These calculated values have been blurred a little, so none is exact

- 3C-SiC, nearest-neighbour configuration of an empty Si lattice site and one Al atom in place of a host Si atom: approximate HSE06 (remark: Al_Si–v_Si can rearrange into a lower defect; v_Si can rearrange into a lower defect) binding energy associated with Al_Si(-1) + v_Si(-1) → Al_Si–v_Si(-2) -0.43 eV
- β-Ga2O3, nearest-neighbor pair of a Si_Ga substitution and N at an O site: approximate HSE06 (remark: N_O–Si_Ga(+5) is lower with its parts further apart; N_O–Si_Ga(+5) has rearranged away from the named sites; the host may rearrange around N_O–Si_Ga(+5); N_O–Si_Ga(+5) may not be converged) binding energy (attraction positive) for N_O(+4) + Si_Ga(+1) → N_O–Si_Ga(+5) -1.95 eV
- zinc-blende GaAs [F-43m], nearest-neighbour configuration of one Ga atom in place of a host As atom and an extra H atom between lattice sites: approximate HSE06 complex binding energy, Ga_As(-1) + H_i(+1) → Ga_As–H_i(0) 1.05 eV
- zinc-blende InP [F-43m], C_P-Se_P pair: approximate HSE06 binding energy (positive if they attract) (Fermi level at the conduction band's bottom) 0.54 eV